Q: What does ML-hybrid DFT (HSE06) give for non-crystalline Si17.5La10.2Al8.8O63.5 (remark: a learned potential made the glass)?
A: The predicted gap with tail states is 5.69 eV.

Q: What does ML-DFT (r2SCAN) give for non-crystalline Si–Sr–O–N (27 at.% Si, 12.1 at.% Sr, 50.5 at.% O and 10.4 at.% N) (remark: a learned potential made the glass)?
A: The predicted gap with tail states is 3.55 eV.

Q: What does ML-DFT (r2SCAN) give for non-crystalline Si20.4La13.1Zn2.9O63.5 (remark: a learned potential made the glass)?
A: The predicted gap with tail states is 4.48 eV.

Task: estimate the ML-DFT (r2SCAN) result for non-crystalline Si–Sr–Ti–O–N (19.4 at.% Si, 18.1 at.% Sr, 5.6 at.% Ti, 34.1 at.% O and 22.7 at.% N) (remark: a learned potential made the glass).
Answer: predicted gap with tail states 2.46 eV